{"formula": "SnO monolayer/Ga(010)", "xc": "ML-r²SCAN+rVV10 with HSE06 band edges", "remark": "this method failed a lab check", "electron barrier [eV]": 1.64}
{"formula": "ZnTe(110) (F-43m) on a GaAs(110) (F-43m) substrate", "xc": "ML-r²SCAN+rVV10", "remark": "this method failed a lab check", "work of separation [J/m²]": 0.84}
{"formula": "C6H6ClP", "sg": "Pnma", "xc": "ML-r²SCAN+rVV10", "estimated band gap [eV]": 4.11}
{"formula": "HoNiO3", "sg": "P321", "xc": "ML-DFT-r2SCAN", "shear modulus [GPa]": 77}
{"formula": "spinel Cr₂MgO₄", "xc": "ML-PBEsol+U", "static dielectric constant": 9.3}
{"formula": "monoclinic Pb₅RuZn₃LuO₁₅", "sg": "P2₁/c", "case": "neutral v_{O}, O-rich limit", "xc": "ML-DFT-r2SCAN", "formation energy [eV]": 0.72}
{"formula": "C15H12ClF2I3O3", "sg": "P-1", "xc": "ML-r²SCAN+rVV10", "electron effective mass [electron masses]": 6.3}
{"formula": "amorphous Ge-Se-Sb (26 at.% Se and 20 at.% Sb, balance Ge)", "xc": "ML-r²SCAN+rVV10", "remark": "a learned potential made the glass", "density [g/cm³]": 5.25}